amorphous As7Si6Se87 was studied in ML-r2SCAN+D3 (remark: a learned potential made the glass), where its formation energy equals -0.01 eV/atom.
non-crystalline Ge–Ti–O (30.7 at.% Ge, 2.7 at.% Ti and 66.7 at.% O) was studied in ML-DFT (r2SCAN) (remark: a learned potential made the glass), where its formation energy equals -2.17 eV/atom.
Within ML-r2SCAN+D3, non-crystalline TeSe (atomic ratio Te:Se = 16:84) (remark: a learned potential made the glass) is found to have a formation energy of 0.09 eV/atom.
Within ML-DFT (r2SCAN), non-crystalline Si–Sr–O–N (25.6 at.% Si, 13.2 at.% Sr, 55.1 at.% O and 6.1 at.% N) (remark: a learned potential made the glass) is found to have a formation energy of -2.86 eV/atom.